According to ML-DFT (r2SCAN), the W_Ta–Ta_W double antisite in TaW2B2 (P4/mbm, #127) (charge: 0) has a total energy change on exchanging the positions of two nearby atoms of 0.01 eV.
According to ML-r2SCAN+rVV10, the Pu_Th–Th_Pu double antisite in Rb3Pu2ThGe3S12 (P3m1, #156) (charge: 0) has a total energy change on exchanging the positions of two nearby atoms of 0.27 eV.
At the ML-DFT (r2SCAN) level, the Cu_C–C_Cu double antisite in CuC8 (Pmmm, #47) (charge: 0) shows a total energy change on exchanging the positions of two nearby atoms of 4.04 eV.
At the ML-r2SCAN+rVV10 level, the B_Sr–Sr_B double antisite in SrBS2F (P4/nmm, #129) (charge: 0) shows a total energy change on exchanging the positions of two nearby atoms of 5.81 eV.
According to ML-r2SCAN+rVV10, Ga and Al on each other's sites in AlGa7Sb8 (F-43m) (charge: 0) has a total energy change on exchanging the positions of two nearby atoms of -0.09 eV.
At the ML-r2SCAN+U level, the Mn_Ge–Ge_Mn double antisite in monoclinic MnGeO3 (charge: 0) shows a total energy change on exchanging the positions of two nearby atoms of 2.04 eV.
At the ML-DFT (r2SCAN) level, the In_Mo–Mo_In double antisite in Tm2Mo2In (P4/mbm, #127) (charge: 0) shows a total energy change on exchanging the positions of two nearby atoms of 1.52 eV.
According to ML-DFT (r2SCAN), the Ti_La–La_Ti double antisite in La2Ti2O7 (Fd-3m, #227) (charge: 0) has a total energy change on exchanging the positions of two nearby atoms of 2.65 eV.
According to ML-DFT (r2SCAN), the Mg_Cu–Cu_Mg double antisite in La2CuMgO (P4/mmm, #123) (charge: 0) has a total energy change on exchanging the positions of two nearby atoms of 1.03 eV.
According to ML-DFT (r2SCAN), the Ge_Y–Y_Ge double antisite in YGe2 (Cmcm, #63) (charge: 0) has a total energy change on exchanging the positions of two nearby atoms of 3.09 eV.
At the ML-DFT (r2SCAN) level, the Si_Os–Os_Si double antisite in Zr2Sc3SiOs (I4/mmm, #139) (charge: 0) shows a total energy change on exchanging the positions of two nearby atoms of 0.53 eV.
At the ML-DFT (r2SCAN) level, the Au_As–As_Au double antisite in AuAs2Te (P2/m, #10) (charge: 0) shows a total energy change on exchanging the positions of two nearby atoms of 0.48 eV.
At the ML-DFT (r2SCAN) level, the Cl_O–O_Cl double antisite in In(SeO3)Cl (Pnma, #62) (charge: 0) shows a total energy change on exchanging the positions of two nearby atoms of 2.97 eV.
According to ML-DFT (r2SCAN), the Au_Pd–Pd_Au double antisite in Pd3AuB (Pm, #6) (charge: 0) has a total energy change on exchanging the positions of two nearby atoms of 0.52 eV.
According to ML-r2SCAN+rVV10, the Mg_Se–Se_Mg double antisite in Mg15Te4Se11 (P2_1, #4) (charge: 0) has a total energy change on exchanging the positions of two nearby atoms of 5.99 eV.
At the ML-r2SCAN+U level, Cd and Ni on each other's sites in Cd3NiO4 (Pm-3m) (charge: 0) shows a total energy change on exchanging the positions of two nearby atoms of 0.03 eV.
At the ML-DFT (r2SCAN) level, the Cu_Pd–Pd_Cu double antisite in SrPdCu2 (Cmcm, #63) (charge: 0) shows a total energy change on exchanging the positions of two nearby atoms of 0.25 eV.
At the ML-DFT (r2SCAN) level, the Ba_Sr–Sr_Ba double antisite in ordered Ba0.5Sr0.5Ir2 (Immm, #71) (charge: 0) shows a total energy change on exchanging the positions of two nearby atoms of 0.06 eV.
According to ML-r2SCAN+U, paired Ti-on-V and V-on-Ti antisites in TiVSn4 (C2/m, #12) (charge: 0) has a total energy change on exchanging the positions of two nearby atoms of 0.24 eV.
According to ML-DFT (r2SCAN), the Pd_C–C_Pd double antisite in Pd3Rh3C4 (Immm, #71) (charge: 0) has a total energy change on exchanging the positions of two nearby atoms of 2.42 eV.
At the ML-DFT (r2SCAN) level, Mn and Sb on each other's sites in LaYMn6Sb2N4 (Pm-3m) (charge: 0) shows a total energy change on exchanging the positions of two nearby atoms of 3.02 eV.
At the ML-r2SCAN+rVV10 level, the H_O–O_H double antisite in portlandite Ca(OH)2 (charge: 0) shows a total energy change on exchanging the positions of two nearby atoms of 4.62 eV.
According to ML-DFT (r2SCAN), Ag and Au on each other's sites in Be3Ga3Ag3RuAu18 (Imm2) (charge: 0) has a total energy change on exchanging the positions of two nearby atoms of -0.18 eV.
At the ML-DFT (r2SCAN) level, Mg and Zn on each other's sites in Zn3MgS4 (I-42m) (charge: 0) shows a total energy change on exchanging the positions of two nearby atoms of -0.02 eV.
At the ML-DFT (r2SCAN) level, Co and Ga on each other's sites in CoGa2S4 (C2/m) (charge: 0) shows a total energy change on exchanging the positions of two nearby atoms of 0.60 eV.
At the ML-DFT (r2SCAN) level, the Ra_Si–Si_Ra double antisite in RaSi2P2 (P4_2mc, #105) (charge: 0) shows a total energy change on exchanging the positions of two nearby atoms of 5.06 eV.
At the ML-r2SCAN+rVV10 level, the Cu_As–As_Cu double antisite in CuAsSe2 (Pnma, #62) (charge: 0) shows a total energy change on exchanging the positions of two nearby atoms of 1.08 eV.
According to ML-DFT (r2SCAN), Mg and Pd on each other's sites in MgPdO3 (Pm-3m) (charge: 0) has a total energy change on exchanging the positions of two nearby atoms of 1.29 eV.
According to ML-DFT (r2SCAN), Pb and Zr on each other's sites in Pb4Zr2Se9 (P21/c) (charge: 0) has a total energy change on exchanging the positions of two nearby atoms of 0.96 eV.
According to ML-DFT (r2SCAN), the Sb_Pd–Pd_Sb double antisite in La3Pd4Sb4 (Immm, #71) (charge: 0) has a total energy change on exchanging the positions of two nearby atoms of 1.50 eV.
According to ML-DFT (r2SCAN), Sc and Zr on each other's sites in Sc2Zr2O7 (C2/m) (charge: 0) has a total energy change on exchanging the positions of two nearby atoms of 0.73 eV.
At the ML-DFT (r2SCAN) level, the Co_Ga–Ga_Co double antisite in Pt4GaCo3 (Pmmm, #47) (charge: 0) shows a total energy change on exchanging the positions of two nearby atoms of 0.14 eV.